A fitted model's guesses for real and hypothetical materials (not first-principles results)

When intermetallic SrIrGa3 (space group I4mm, tetragonal) is calculated with ML-r²SCAN, the vibrational free energy F_vib at T = 200 K is -6 meV per atom.